Surrogate-model predictions for real and hypothetical materials:

ML-DFT-r2SCAN predicts that Rh2GaGe3 (space group Fmmm) has a reflectivity (450 nm) of 48.2 %.
ML-DFT-r2SCAN predicts that Ti4AgZn (space group P4/mmm) has an abs. cross section per particle volume (small sphere in water, 400–700 nm) of 14.4 μm²/μm³.
ML-DFT-PBEsol predicts that VSn3 (space group R-3) has a magnetization M of 0.000 Bohr magnetons per atom.
ML-r2SCAN+rVV10 gives CsLaMgBr6 (space group P-31c) a valence-band density-of-states effective mass of 14.5 m_e.
ML-HSEsol predicts that Li4ZrSe4 (space group I-42m) has an estimated smallest direct band-gap energy Eg,dir of 3.74 eV.
ML-DFT-r2SCAN gives Ca2La3Ni3Rh2Au55 (space group C2/m) an optical dielectric constant (imaginary part, 633 nm) of 15.4.
ML-DFT-r2SCAN predicts that NiAgHf7O16 (space group P1) has an estimated smallest direct band-gap energy Eg,dir of 0.61 eV.
ML-r2SCAN+SOC predicts that B12H19PO7 (space group P21) has a r²SCAN energy gap with spin-orbit interaction of 4.89 eV.
ML-DFT-r2SCAN predicts that Nd3MnGaS7 (space group P6_3) (absolute temperature 300 K) has a lattice thermal diffusivity αL of 1.09 mm²/s.
ML-DFT-r2SCAN predicts that Ni3FeS4 (space group I-42m) has a total magnon bandwidth W_mag of 359 meV.
ML-DFT-r2SCAN gives InGa2Si3 (space group Pn-3m) a lowest plasmon energy of 14.9 eV.
ML-r2SCAN+rVV10 shifted to the HSE06 gap predicts that RbLiZnBr4 (space group P2_1/m) has a direct absorption edge (α = 1 μm⁻¹) of 5.12 eV.
ML-r2SCAN+rVV10 shifted to the HSE06 gap predicts that Te3H22C21N2O2 (space group P2_1) has a double refraction at long wavelengths of 0.268.
ML-DFT-r2SCAN gives Tm3Mg21GaFe2Si (space group P-42m) (remark: 4f moments left out) a d(log moment)/d(log volume) of 0.61.
ML-DFT-r2SCAN gives YTi2Ir3 (space group P4/mmm) a ρλ of 18.3 ×10⁻¹⁶ Ω m².
ML-DFT-r2SCAN gives V3Bi (space group P2_1/m) a hyperbolic bandwidth of 0.000 eV.